Estimates, from a fitted model

# ML-estimated volume per atom V₀ [Å³]; ML-estimated Debye temperature θ_D [K]
As3CuO9Rb | 14.4 330
LiEuTiTe4 | 29 150
CaMgO5Yb2 | 12.4 450
Mg1.96Sc0.04Ni | 17.4 390
Al3Bi3SeCl12O5 | 25 180
As2I3N4O2Pb (P-1, #2) | 25 150
EuSn3Co2 | 20 270
ErGe2W2 | 17.6 290
Ba2FeTiSn2O9F (P1) | 13.5 400
CsSb4Se6 | 30 160
Na2NiP0.97As0.03O4F (P21/c, #14) | 11.4 500
As2BFeH5NO9 (P21/c, #14) | 10.3 380
C4NNaO8 | 12.3 310
Na3Sm0.92Gd0.08Br6 | 31 160
C5ClCoO5 | 18.2 250
CdO4Rb2Sn | 17.7 270
BaSrSi | 36 200
Sr3Cu4AlS6O | 18.7 310
KInH2C2SO9 | 12.2 320
PtH6C4N2F4 | 10.4 240
Ti3S4O | 16.8 410
CrCs3N3O4Zr3 | 18.0 280
CsNb6PbCl18 | 24 200
NdS3Y | 23 300
Al0.85Ga0.15 | 16.9 390
Y0.75Ce2.25Ir | 28 140
FeGa2 | 13.7 400
O5PdSrY2 | 13.3 430
Pt3Sb4Y3 | 22 250
Br3CsH4MnO2 | 19.7 170
Gd2Pd2Sn | 22 210
Ag2MgSe4Si | 24 200